Formula	Space group	System	Method	Remark	Result
amorphous Te53Hf47 oxynitride with 48% N	-	-	ML-r2SCAN with HSE06's shift	a learned potential made the glass; this method failed a lab check	predicted optical band gap Eg from the Tauc plot 2.71 eV
Ce(111) on TiB(101) (FeB structure)	-	-	ML-r2SCAN+rVV10	this method failed a lab check	ideal work of separation (W_sep) 3.41 J m⁻²
bilayer NiPTe3	-	-	ML-r2SCAN+rVV10	this method failed a lab check	interfacial work of separation 0.317 J m⁻²
Sr5Al4InSb9	P21	-	ML-r2SCAN+rVV10	-	bulk modulus B 40.4 GPa
TiB2 contact to Ge(100)	-	-	ML-r2SCAN with HSE06 band edges	this method failed a lab check	Schottky barrier to the conduction band 0.56 eV
PbMgCdO4	P4122, tetragonal	-	ML-r2SCAN+rVV10	-	bulk modulus B 134 GPa
CrSbS2	P2/c	-	ML-DFT-r2SCAN	-	predicted bandgap 0.00 eV
Nb2Cu2B	P21/m, monoclinic	neutral Va_B center, boron-rich environment	ML-DFT-r2SCAN	-	defect formation enthalpy ΔHf 2.40 eV
NiCu3	Pmm2, orthorhombic	-	ML-DFT-r2SCAN	-	Drude plasma frequency 6.12 eV
YSe(100) on CdO(100)	-	-	ML-r2SCAN+rVV10 with HSE06 band edges	this method failed a lab check	Schottky barrier to the conduction band -1.07 eV
CuZn(110) on ZrO2(110) (polar orthorhombic hafnia structure)	-	-	ML-r2SCAN+rVV10 with HSE06 band edges	-	Schottky barrier to the conduction band 2.05 eV
C3Ru2Ag	P4/mmm, tetragonal	-	ML-DFT-r2SCAN	-	Drude plasma frequency 5.05 eV
As3Rh9Se3S2	Fm-3m, cubic	-	ML-DFT-r2SCAN	-	shear modulus 46.8 GPa
Co21Sn3GeIr7	Fm-3m	-	ML-DFT-PBEsol	-	shear modulus 99 GPa
Ca2MoN3	P-1	-	ML-DFT-r2SCAN	-	high-frequency relative permittivity 6.27
Ba2P2O5	Pbam, orthorhombic	-	ML-r2SCAN+U	without LO-TO splitting	highest phonon wavenumber at q = 0 (without LO–TO splitting) 990 cm-1
Ag2Zn2SiO5	Cmcm, orthorhombic	-	ML-DFT-r2SCAN	-	static dielectric constant ε0 9.3
Rh(111)/β-gallia-structured Al2O3(100) interface	-	-	ML-r2SCAN+rVV10	this method failed a lab check	ideal work of separation (W_sep) 0.78 J m⁻²
Cs2ZnSnSe4	I-42m, tetragonal	-	ML-r2SCAN+rVV10	-	predicted bandgap 2.21 eV
non-crystalline indium-tellurium-selenium (20 at.% In, 68 at.% Te and 12 at.% Se)	-	-	ML-r2SCAN with HSE06's shift	a learned potential made the glass; this method failed a lab check	predicted optical band gap Eg from the Tauc plot 0.72 eV
SrAuS3	P21/c, monoclinic	-	ML-r2SCAN+rVV10	-	me* 0.87 m_e
NbVMn	Amm2, orthorhombic	-	ML-DFT-r2SCAN	-	Drude plasma frequency 1.79 eV
bilayer SnCr2Se4	-	-	ML-r2SCAN+rVV10	this method failed a lab check	interfacial work of separation 0.391 J m⁻²
Be2Si2Sb3P(100) surface	C2, monoclinic	from the bulk band edges	ML-DFT-HSE06	-	valence band maximum below the vacuum level 5.13 eV
Fe2Ge(PO4)2(OH)2·4H2O	P21/c, monoclinic	-	ML-DFT-r2SCAN	without LO-TO splitting	highest phonon wavenumber at q = 0 (without LO–TO splitting) 3563 cm-1
Y5NbRu6(012) surface	Immm, orthorhombic	-	ML-DFT-r2SCAN	-	vacuum work function 3.30 eV
Si4Te5Se3	I-4c2, tetragonal	-	ML-DFT-HSE06	-	formation energy from the elements -0.25 eV atom⁻¹
Li2Cr2TiS6	C2/m	(100) surface, from the bulk band edges	ML-DFT-HSE06	-	valence band maximum below the vacuum level 5.86 eV
TaIr3 contact to AlGaN2(000-1)	-	-	ML-r2SCAN with HSE06 band edges	this method failed a lab check	Schottky barrier to the conduction band 2.10 eV
Ba3In18Ni2Sn	Pmmm, orthorhombic	-	ML-DFT-r2SCAN	-	predicted bandgap 0.00 eV
non-crystalline Al-Ta-O (cation ratio Al:Ta = 72:28)	-	-	ML-r2SCAN with HSE06's shift	a learned potential made the glass; this method failed a lab check	predicted optical band gap Eg from the Tauc plot 5.01 eV
Al0.6875Ga0.3125P/InP interface (substrate: InP(001))	-	-	ML-HSE06 with spin–orbit coupling	this method failed a lab check	conduction band offset Ec(second layer) − Ec(first layer) -0.04 eV